Machine-learning estimates (not calculations):

| compound | space group | case | method | remark | result |
|---|---|---|---|---|---|
| BS (110) surface | No. 10 | from the bulk band edges | ML-r²SCAN+rVV10 | - | ionization energy 5.66 eV |
| Ta$_9$Tl$_4$Te$_{13}$Se$_5$ | No. 1 | - | ML-r²SCAN+rVV10 | - | bulk modulus 42.4 GPa |
| RaSO$_3$ | No. 11 | at 300 kelvin | ML-r2SCAN | - | isotopically pure lattice thermal conductivity 1.72 W/(m K) |
| amorphous Ge33Ga14Te53 | - | - | ML-r²SCAN with HSE06's shift | a learned potential made the glass; this method failed a lab check | predicted Tauc gap 0.54 eV |
| amorphous Ga42Sb14S44 | - | - | ML-r²SCAN+D3 | a learned potential made the glass | formation energy -0.52 eV/atom |
| Cu3Ga on amorphous ZrO2 | - | - | ML-r2SCAN | a learned potential made the glass; this method failed a lab check | effective work function 4.08 eV |
| AlP$_{0.3125}$As$_{0.6875}$/GaP$_{0.875}$As$_{0.125}$ (substrate: GaAs(001)) | - | - | ML-HSE06 with spin–orbit coupling | this method failed a lab check | electron barrier from the first layer into the second 0.12 eV |
| CoDyO$_3$ | No. 161 | - | ML-r2SCAN | - | bulk modulus 204 GPa |
| Sr4GeSi | P4212 | - | ML-r2SCAN | - | shear modulus 19.3 GPa |
| RuBe$_3$ (110) surface | No. 139 | - | ML-RPBE | - | adsorption energy of H by RPBE -0.51 eV |
| Ba5SeS4 | C2/m | at 300 K | ML-r2SCAN | - | isotopically pure lattice thermal conductivity 4.1 W/(m K) |
| LaNi$_5$ deposited on β-Ga$_2$O$_3$ ($\bar{2}$01) | - | - | ML-r²SCAN with HSE06 band edges | this method failed a lab check | electron barrier -0.03 eV |
| Te$_{0.37}$S$_{0.28}$Ge$_{0.18}$Se$_{0.17}$ glass | - | - | ML-r²SCAN+rVV10 | a learned potential made the glass | formation energy -0.08 eV/atom |
| Co$_3$AlO$_6$ | No. 2 | O monovacancy, growth conditions giving the lowest defect formation energy | ML-r²SCAN with HSE06 band edges | further charges may be stable | formation energy with Fermi level in mid gap 1.89 eV |
| K$_2$NH$_2$ | No. 5 | - | ML-r²SCAN, quasi-harmonic to first order | - | mean linear thermal expansion at 300 K by r2SCAN 33.6 10⁻⁶/K |
| Ni$_2$VO$_5$ | No. 15 | - | ML-r²SCAN+U and HSE06 | - | static permittivity 13.9 |
| Tl$_3$V$_2$Ga$_2$Ni$_5$ (10$\bar{1}$0) surface | No. 189 | - | ML-r2SCAN | - | surface energy 0.93 J/m2 |
| LaCuTe$_2$ | No. 166 | Pm dopant on a Cu site | ML-r²SCAN with HSE06 band edges | further charges may be stable; 4f levels left out | transition level above valence band (+1/0) 1.30 eV |
| cubic TaN (100) covered by WN (10$\bar{1}$2) | - | - | ML-r²SCAN+rVV10 | this method failed a lab check | work of separation 4.44 J/m² |
| Y$_2$HgO$_4$ | No. 164 | - | ML-r2SCAN | - | predicted band gap 2.88 eV |
| TiFe2Pt3 | Pmmm | (011) surface | ML-r2SCAN | - | work function 4.53 eV |
| ScInO$_3$ | No. 161 | - | ML-r2SCAN | - | mean electron mass 0.42 m_e |
| NiCo$_3$ | No. 166 | neutral Ni monovacancy, μ_Ni at the Ni-rich limit | ML-r2SCAN | - | defect formation energy 1.76 eV |
| Pd (001) on an Al$_2$SiO$_5$ (001) substrate | - | - | ML-r²SCAN+rVV10 | this method failed a lab check | work of separation 1.04 J/m² |